Surrogate-model predictions

ML-predicted r2SCAN+rVV10 predicts that MgCu2(100) on top of TiSe2(0001) has a work of separation W_sep of 1.28 J m⁻².

ML-predicted r2SCAN+rVV10 gives CuBSe2(101) on top of Cu2ZnSnS4(100) a work of separation W_sep of 1.11 J m⁻².

ML-predicted r2SCAN+rVV10 gives P4/mmm MnIr(110) on Fm-3m Tl2PtCl6(111) (remark: this method failed a lab check: work of separation) a work of separation W_sep of 1.41 J m⁻².

ML-predicted r2SCAN+rVV10 gives TaS2(0001) on top of ThP(100) a work of separation W_sep of 1.54 J m⁻².

ML-predicted r2SCAN+rVV10 predicts that P63/mmc Nb4AlC3(0001) on Fm-3m HfO2(111) (remark: this method failed a lab check: work of separation) has a work of separation W_sep of 1.86 J m⁻².

ML-predicted r2SCAN+rVV10 gives NbRu(111) on top of FePt(001) a work of separation W_sep of 4.62 J m⁻².

ML-predicted r2SCAN+rVV10 gives an Os(0001) coating on rock salt-type BaO(110) (remark: this method failed a lab check: a work of adhesion's change between two substrates) a work of separation W_sep of 1.22 J m⁻².

ML-predicted r2SCAN+rVV10 gives AlB2-type YSi2(10-10) on top of ThNi2(0001) a work of separation W_sep of 4.23 J m⁻².

ML-predicted r2SCAN+rVV10 gives a CuPd(110) coating on Al-terminated 211 MAX-type Ti2AlC(0001) (remark: this method has passed no lab check, and failed one on pairs that react) a work of separation W_sep of 4 J m⁻².

ML-predicted r2SCAN+rVV10 predicts that P6/mmm YSi2(10-10) on Fm-3m ScAs(100) has a work of separation W_sep of 1 J m⁻².

ML-predicted r2SCAN+rVV10 gives a RuAl(110) coating on BaO-terminated cubic perovskite-type BaSnO3(001) (remark: this method failed a lab check: a work of adhesion's change between two substrates) a work of separation W_sep of 0.73 J m⁻².

ML-predicted r2SCAN+rVV10 predicts that BeTe(100) on top of Rb2O(111) has a work of separation W_sep of 0.52 J m⁻².